ML-r2SCAN+U and HSE06 predicts that Gd5Se2O12 (space group P21) has a longitudinal piezoelectric e constant maximised over direction of 0.74 C m⁻².
ML-r2SCAN+rVV10 and r2SCAN gives Bi2Se2O (space group R3m) a longitudinal piezoelectric e constant maximised over direction of 1.39 C m⁻².
ML-r2SCAN+rVV10 and r2SCAN gives MgHgO2 (space group Pm) a longitudinal piezoelectric e constant maximised over direction of 0.40 C m⁻².
ML-r²SCAN predicts that AgCNH2O2 (space group I-42d) has a longitudinal piezoelectric e constant maximised over direction of 0.08 C m⁻².
ML-r2SCAN+rVV10 and r2SCAN gives Tl2Se5 (space group Cc) a longitudinal piezoelectric e constant maximised over direction of 1.33 C m⁻².
ML-r²SCAN predicts that melilite-type Ba2MgGe2O7 has a longitudinal piezoelectric e constant maximised over direction of 0.09 C m⁻².
ML-r²SCAN gives Ag8Sb5As3S16 (space group P1) a longitudinal piezoelectric e constant maximised over direction of 0.55 C m⁻².
ML-r2SCAN+rVV10 and r2SCAN predicts that SnSe2S3 (space group Cm) has a longitudinal piezoelectric e constant maximised over direction of 0.18 C m⁻².
ML-r2SCAN+U and HSE06 predicts that CuLu2Co3O8 (space group R3m) has a longitudinal piezoelectric e constant maximised over direction of 0.43 C m⁻².
ML-r²SCAN predicts that wurtzite-derived Mg2PN3 has a longitudinal piezoelectric e constant maximised over direction of 2.14 C m⁻².
ML-r2SCAN and HSE06 predicts that MnTiN2 (space group Pna21) has a longitudinal piezoelectric e constant maximised over direction of 1.33 C m⁻².
ML-r²SCAN gives LuSnPtF11 (space group Cc) a longitudinal piezoelectric e constant maximised over direction of 0.18 C m⁻².